Estimated by a model fitted to DFT

* hexagonal close-packed Os (10-11)/orthorhombic SrSn (001) stack: estimated r²SCAN+rVV10 work of separation (WoS) 2.47 J/m²